Properties predicted by machine learning for materials that may not exist:

tantalum dioxyfluoride (TaO₂F) (space group #191) by ML-r²SCAN → bulk modulus B 144 GPa
ordered Mg₀.₈Zn₀.₂O (space group #4) by ML-r²SCAN+U → bulk modulus B 137 GPa